Estimates, from a fitted model

Columns: ML-estimated shear modulus [gigapascals]; ML-estimated thermal conductivity [W/(m K)]
ScCo6GeC4: 102, 12
calcium magnesium germanide (Ca3MgGe2): 32.5, 1.9
vanadium gallium oxide (VGaO4): 54, 3.9
cesium neodymium telluride (CsNdTe4) (P4/nbm): 15.4, 0.80
Nb0.952Al0.12B1.88: 208, 72
Fe-Co compound Fe0.94Co0.06: 77, 60
lanthanum strontium aluminum oxide (La2SrAl2O7): 98, 3.9
samarium indium gallium germanide (Sm2InGa0.04Ge1.96): 34.5, 10